Rough figures, taken from calculations and perturbed at random.

For reference, the approximate HSE06 binding energy E_b (positive if bound) for neutral defects for the tantalum-vacancy pair (Ta_Mo–V_Mo) in 2H-MoS2 is 0.7 eV.
We consider the sulfur-nitrogen pair (S_N–N_i) in GaN (remark: S_N–N_i(+4) has rearranged away from the named sites; S_N–N_i(+4) may not be converged), for which the approximate HSE06 metastable trap level E_t − E_v (4+/3+) is about 0.8 eV.
Note that the approximate r2SCAN ΔE relative to the closest pair (lowest found, q = 0, d = 3.86 Å) for the nitrogen-zirconium pair (N_O–Zr_Al) in α-Al2O3 (R-3c) is 0.6 eV.
For a system consisting of Ta on Hf's site in HfZrO4 (Pc, an ordered alloy), the approximate PBE0 trap level E_t − E_v (0/−) is about 5.9 eV.
The relative energy ΔE (Si site, Si atomic layer 6, main interface site = 0) obtained with approximate r2SCAN for the Ge/Si(111) heterojunction with P on an interfacial Ge or Si site (1.95×10¹⁴ cm⁻²) is 0.06 eV.
